Properties predicted by machine learning for known or invented materials (not first-principles results)

a-ZrHfPbOx (Zr:Hf:Pb = 50:30:20) by ML-r2SCAN+rVV10 (remark: a learned potential made the glass) => Young's modulus E 104 GPa
NbIr3 (111) (Pm-3m)/ZrSi2 (010) (Cmcm), fit 4 by ML-r2SCAN+rVV10 (remark: this method failed a lab check) => interfacial work of separation 5.22 J m⁻²
YCeRb2S4 in P2/m by ML-r2SCAN+rVV10 => CBM effective mass 0.83 m_e
a-Hf-Y-O-N (cation ratio Hf:Y = 62:38, N/(N+O) = 0.18) by ML-r2SCAN+rVV10 (remark: a learned potential made the glass) => ΔE_form -3.40 eV atom⁻¹
MnSb (10-10) (P63/mmc)/Te (10-10) (P3121) by ML-r2SCAN+rVV10 (remark: this method failed a lab check) => interfacial work of separation 0.69 J m⁻²
F-43m SiC(110) on P63mc AlN(10-10) by ML-r2SCAN+rVV10 (remark: this method failed a lab check) => interfacial work of separation 2.73 J m⁻²
Au(NO2)(NO3)4 in P21/c by ML-r2SCANh => low-frequency dielectric constant 4.37
Ru3Al2Tb6O5 in Fm-3m by ML-r2SCAN => average linear thermal expansion coefficient at 300 K 8.5 10⁻⁶/K
TlO2H in R3m by ML-r2SCAN+rVV10 => modulus of rigidity (G) 22.2 GPa
Sr4OI6 in P63mc by ML-r2SCAN+rVV10 => CBM effective mass 1.00 m_e
a-HfAlTiOx (Hf:Al:Ti = 65:21:14) by ML-r2SCAN+rVV10 (remark: a learned potential made the glass) => ΔE_form -3.58 eV atom⁻¹
Mn3V5Cr3Bi3O25 in R32 by ML-r2SCAN+U and HSE06 => low-frequency dielectric constant 19.6
Ra2SrGe in Cmcm by ML-r2SCAN => B_0 14.9 GPa
Y18Ti3NbGa3Si8 in Cmmm by ML-r2SCAN => B_0 73 GPa
Bi6GaAlTe12 in P-3, Ga hopping between interstitial positions, ion charge: 3, path: the easiest by ML-r2SCAN+rVV10 on a learned potential's paths => migration barrier E_m 0.93 eV
Ca4Mg3Al in P4/mmm by ML-r2SCAN => enthalpy of formation -0.11 eV atom⁻¹
V2BeBi2Te9 in Cmc21 by ML-r2SCAN+rVV10 => estimated band gap 0.03 eV
Si–a-Lu0.9Hf0.1O1.55 interface by ML-r2SCAN with hybrid band edges (remark: a learned potential made the glass; this method failed a lab check) => electron barrier height 1.67 eV
AlInN2 in Pmc21, N interstitial by ML-r2SCAN with HSE06 band edges (remark: further charges may be stable) => (0/−) thermodynamic transition level above the valence band edge 2.24 eV
HgCr2S4 in Fd-3m, As on Cr's site by ML-HSE06 (remark: further charges may be stable) => (+/0) thermodynamic transition level above the valence band edge 1.14 eV
potassium antimonide (K3Sb) in Fm-3m, S at the Sb position, at the chemical potential limit most favorable to the defect by ML-r2SCAN+rVV10 with HSE06 band edges (remark: further charges may be stable) => defect formation enthalpy with the Fermi energy at midgap 0.43 eV
AgK2RbO2 in I4/mmm by ML-r2SCAN+rVV10 => hole effective mass 4.8 m_e
BiGaO3/SrSnO3 heterojunction on AgNbO3(001) by an ML model of a dielectric-dependent hybrid+SOC (remark: this method failed a lab check) => conduction band offset ΔE_c (positive if lower in BiGaO3) -0.16 eV
Na2Pd3PtO9 in C2/m by ML-r2SCAN, quasi-harmonic to first order => α_V/3 at 300 K (r2SCAN) 8.6 10⁻⁶/K
amorphous SiO2/HfO2 interface modified by an oxide layer of 75 at.% Sr and 25 at.% Dy on a cation basis by ML-r2SCAN (remark: a learned potential made the glass; this method failed a lab check; the HfO2 is largely crystalline) => change in threshold voltage -1.004 V
Hf2Ga/Ga2AsSb (001) by ML-r2SCAN => interface energy per unit area 0.28 J m⁻²
In0.3125Ga0.6875As0.4375P0.5625/Zn0.8125Cd0.1875S0.3125Se0.6875 on Ge(110) by ML-HSE06+SOC (remark: this method failed a lab check) => conduction band offset ΔE_c (positive if lower in In0.3125Ga0.6875As0.4375P0.5625) -0.10 eV
Ag5Ca2F12 in P-1 by ML-HSE06 => estimated band gap 1.73 eV
Hf2Pd/O-terminated diamond (111) by ML-r2SCAN => interface energy per unit area -6.61 J m⁻²
FeMgSb2 in P-3m1, (01-11) surface by ML-r2SCAN+rVV10 => work function φ 4.28 eV
Al2Sr3Se6 in C2/c by ML-r2SCAN+rVV10 => hole effective mass 1.17 m_e
Li4P2S6 in P-3m1, F on S's site by ML-HSE06 (remark: further charges may be stable) => (+/0) thermodynamic transition level above the valence band edge 1.56 eV